# Approximate values from a learned model (not simulated directly)

Within ML-r²SCAN with HSE06 band edges, the β-Ga2O3(100)–Ag3Sn interface (remark: this method failed a lab check) is found to have an n-type SBH of 0.50 eV. HfW2 on Si(110) was studied in ML-r²SCAN with HSE06 band edges (remark: this method failed a lab check), where its n-type SBH equals 0.35 eV. the ZnSe(110)–Ta3Sn interface was studied in ML-r²SCAN with HSE06 band edges (remark: this method failed a lab check), where its n-type SBH equals 0.94 eV. Within ML-r²SCAN with HSE06 band edges, the β-Ga2O3(-201)–Pd2As interface (remark: this method failed a lab check) is found to have an n-type SBH of 1.20 eV. Within ML-r²SCAN with HSE06 band edges, the CdS(0001)–MgGa2 interface (remark: this method failed a lab check) is found to have an n-type SBH of -0.22 eV. the GaP(110)–MoIr interface was studied in ML-r²SCAN with HSE06 band edges (remark: this method failed a lab check), where its n-type SBH equals 1.13 eV. AuPb2 on GaN(0001) was studied in ML-r²SCAN with HSE06 band edges (remark: this method failed a lab check), where its n-type SBH equals 0.70 eV. Within ML-r²SCAN with HSE06 band edges, PdGa5 on AlP(110) (remark: this method failed a lab check) is found to have an n-type SBH of 0.91 eV.